strontium silver silicide Sr₃Ag₈Si₃ in Pnma
functional: ML-r2SCAN meta-GGA
formation energy per atom: -0.24 eV atom⁻¹

CdZn3Te4 in C2
functional: ML-r2SCAN+rVV10
formation energy per atom: -0.51 eV atom⁻¹